Estimates, from a fitted model

# ML-estimated Debye temperature θ_D [K]; ML-estimated average atomic volume [Å³/atom]
TmCo2Si2 is 441, 14.5
TiSiRh<sub>2</sub> (Fm-3m, no. 225) is 386, 13.6
Sr0.98Sm0.02O6 is 260, 15.0
Fe0.96Ga0.04 is 455, 11.9
BaRu<sub>2</sub>P<sub>2</sub> is 322, 19.7
Co6Mo6N is 462, 12.4
BrRu<sub>3</sub>Si<sub>2</sub> is 322, 15.7
Na<sub>2</sub>YGe<sub>4</sub> is 273, 23
Fe<sub>2.92</sub>Ge<sub>0.9588</sub>Sn<sub>0.0612</sub>S<sub>2</sub> is 375, 14.1
PrGa2Si2 is 330, 21
Pt0.8Ru0.2 is 279, 14.8
Tm<sub>3</sub>O is 246, 22
MgNi<sub>3</sub>N is 342, 10.9
CuGaP2S6 is 244, 20
selenium(II) bromide is 118, 33
Li<sub>2</sub>Ca<sub>3</sub>Ge<sub>2</sub> is 360, 24
gallium monobromide is 168, 28
Ce<sub>2</sub>CoPd<sub>2</sub> is 183, 20
Ba2NdReO6 is 361, 15.3
Bi<sub>4</sub>CaRh<sub>6</sub> (P-6m2, no. 187) is 225, 19.0
Ga3Bi9Te19Se3 is 155, 32
GdCo<sub>2</sub>Br<sub>20</sub> (Fd-3m, no. 227) is 117, 34
LaRhS4Sn2 is 262, 23
Li<sub>0.88</sub>Nb<sub>3</sub>O<sub>0.3</sub>N<sub>3.7</sub> is 503, 10.4
EuGa5Pd is 265, 18.9
LaHf<sub>3</sub>Co<sub>2</sub> is 215, 20
CsGe<sub>3</sub> is 182, 31
V<sub>0.8</sub>Nb<sub>0.2</sub> is 328, 14.7
MnAlCu<sub>1.94</sub>Ag<sub>0.06</sub> is 348, 13.3
YLu (P2<sub>1</sub>/m, no. 11) is 195, 31
CrSnTe3 (R-3) is 183, 29
AlCd<sub>2</sub>Re<sub>5</sub> is 309, 16.0